formula & space group & theory & result \\
\hline
Br$_2$Cl$_4$CsK$_3$Xe & Pca2$_1$ & ML-r2SCAN+rVV10 & effective hole mass 9 m₀ \\
C9H22ClNO6 & P-1 & ML-r2SCAN+rVV10 & effective hole mass 18 m₀ \\
cesium lithium indium arsenide (Cs$_2$LiInAs$_2$) & Ibam & an ML model of a calculation of effective masses (r2SCAN on HSE06's structure, without spin-orbit coupling) & direction-averaged hole mass 0.9 m₀ \\
Cs8Rb4Mg3Mn6I30 & C2/c & ML-r2SCAN+rVV10 & effective hole mass 6 m₀ \\
C$_7$H$_3$KN$_2$O$_6$ & C2/c & ML-r2SCAN+rVV10 & effective hole mass 10 m₀ \\
Ba$_4$Ge$_4$OS$_7$ & P2$_1$ & ML-r2SCAN, averaged at 300 K, over all directions & direction-averaged hole mass 2.4 m₀ \\
AgOSSb & Pbcm & ML-r²SCAN & effective hole mass 1.3 m₀ \\
K4Ru3O7(O2)4·2H2O & P-1 & ML-r²SCAN & effective hole mass 27 m₀ \\
PoRb$_2$TeZn & Ibam & ML-r2SCAN+rVV10 & effective hole mass 1.2 m₀ \\
sodium lithium protactinium sulfide (Na$_2$LiPaS$_4$) & P2/m & ML-r²SCAN & effective hole mass 1.6 m₀ \\
thallium actinium sulfide (TlAcS$_2$) & R$\bar{3}$m & ML-r2SCAN+rVV10 & effective hole mass 0.5 m₀ \\
AsO$_{11}$PW$_2$ & C2 & ML-r²SCAN & effective hole mass 6 m₀ \\
BaHfTi2O7 & C2 & ML-r²SCAN & effective hole mass 2.8 m₀ \\
BF$_9$In$_2$ & P321 & ML-r²SCAN & effective hole mass 11 m₀ \\
Na2Hf3TiMn3Cl22 & P2/c & ML-r2SCAN+U & effective hole mass 28 m₀ \\
Mn2BePtS4 & I-4m2 & ML-HSE06 with spin-orbit coupling where it matters, averaged at 300 K, over all directions & avg. m$_h$* at the HSE06 level 1.0 m₀ \\
barium scandium thallium phosphide (Ba$_9$ScTl$_2$P$_9$) & P4/nmm & ML-r2SCAN+rVV10 & effective hole mass 0.8 m₀ \\
barium calcium silver arsenide (BaCaAg$_2$As$_2$) & P4$_2$/nmc & ML-r2SCAN+rVV10 & effective hole mass 0.22 m₀ \\
BaGeTe2 & C2/c & ML-r2SCAN+rVV10 & effective hole mass 1.4 m₀ \\
BiNa$_2$S$_4$Sb & P$\bar{1}$ & ML-r²SCAN & effective hole mass 0.8 m₀ \\
C11H11AgN2O3S & P-1, No. 2 & ML-r2SCAN+rVV10 & effective hole mass 7 m₀ \\
AlGePSr$_2$ & P2$_1$/m & ML-r2SCAN+rVV10 & effective hole mass 0.27 m₀ \\
AgPS$_2$ & C2/c & ML-r²SCAN & effective hole mass 1.3 m₀ \\
Bi$_3$Lu$_3$Na$_6$Sn$_2$Te$_{15}$ & C2/c & ML-r2SCAN+rVV10 & effective hole mass 1.0 m₀ \\
Al$_2$OP$_2$Rb$_2$ & C2/m & ML-r²SCAN & effective hole mass 1.4 m₀ \\
NbO$_{10}$Sb$_3$ & Pna2$_1$ & ML-r²SCAN & effective hole mass 5 m₀ \\
C$_{28}$H$_{22}$Br$_4$O$_4$ & P$\bar{1}$ & ML-r2SCAN+rVV10 & effective hole mass 7 m₀ \\
rubidium sodium thallium chloride (RbNaTl$_2$Cl$_8$) & P$\bar{3}$m1 & ML-r2SCAN+rVV10 & effective hole mass 5 m₀ \\
RaNaTaSe4 & P21/m & ML-r2SCAN+rVV10 & effective hole mass 1.1 m₀ \\
actinium aluminum hydride (AcAlH$_6$) & R$\bar{3}$m & ML-r²SCAN & effective hole mass 0.8 m₀ \\
lutetium bismuth oxide (LuBi$_3$O$_6$) & P31c & ML-r²SCAN & effective hole mass 2.3 m₀ \\
B$_2$Bi$_2$Fe$_2$O$_9$ & R$\bar{3}$m & ML-r2SCAN+U & effective hole mass 1.8 m₀ \\